Compound & Space group & Case & Theory & Result \\
\hline
Cu₂Zn₃S₄ & P-4m2 & at 300 K & ML-r2SCAN+rVV10 & four phonon percent of heat carrying phonons scattering 21 \\
RbLiBeF₄ & P6₃ & - & ML-DFT (r2SCAN) & largest longitudinal e 0.1 C/m² \\
Mo₄NaMn₃F₁₂ & C2/m & - & ML-r2SCAN shifted to the HSE06 gap & refractive index at 589 nm (along c) 1.7 \\
Cu₂Pb₂O₅Br₂ & P-4 & at 300 K & ML-DFT (r2SCAN) & frequency below which heat is carried (90%) 223 cm-1 \\